non-crystalline Pb20.8Ba11.9Hf11.5O55.8 was studied in ML-r²SCAN+rVV10 (remark: a learned potential made the glass), where its ρ equals 7.62 g/cm3.